All results below come from a machine-learned surrogate that estimates what the named method would give; none is a calculation or measurement. Some random noise has been added.

Note on Ta-ended TaN(10-12) (tungsten carbide structure) covered first with 2.3 N atoms per square nanometre and then with W(110) (remark: not checked against measurements): interfacial work of separation (both surfaces relaxed, impurity retained by the one that binds it more strongly) with ML-predicted r2SCAN is 4.32 J/m2.
Result for the Pt(111)/rutile-type IrO2(110) interface after the addition of P at 0.83 monolayer coverage (remark: not checked against measurements), ML-predicted r2SCAN level, work of separation (relaxed, with the impurity staying on whichever surface gives the lower energy): 2.0 J/m².
Based on ML-predicted r2SCAN, the relaxed work of separation (cost per unit area of detaching the film, with the impurity on the more favourable face) for the Bi(0001)/baddeleyite-type ZrO2(001) junction incorporating a sheet density of 7.5e14 Al atoms per cm² (remark: not checked against measurements) is estimated at 0.7 J/m2.
For a system consisting of Cu(111)/MgB2(10-11) (aluminium diboride structure) with H at a coverage of 1/2 ML between film and substrate (remark: this method has passed no lab check, and failed one on pairs that react), the ML-predicted r2SCAN+rVV10 interfacial work of separation is about 1.2 J/m².
The ML-predicted r2SCAN value of the impurity-modified work of separation for an overlayer of Re(0001) on ζ-Fe2N-type Mo2C(111) with S at a coverage of 3/4 ML at the buried interface (remark: not checked against measurements) is 1.7 J/m².
